Output of a DFT surrogate for known or invented materials (not first-principles results).

Within ML-r2SCAN meta-GGA, AlN(0001) with an YIr2 overlayer is found to have an interfacial energy of 1.8 J/m^2. Within ML-r2SCAN meta-GGA, CdS(0001) with a WRh3 overlayer is found to have an interfacial energy of 1.1 J/m^2. Ta3B4 on H-terminated diamond(001) was studied in ML-r2SCAN meta-GGA, where its interfacial energy equals 3.1 J/m^2. Within ML-r2SCAN meta-GGA, AlP(110) with an α-FeSi2 overlayer is found to have an interfacial energy of 1.8 J/m^2.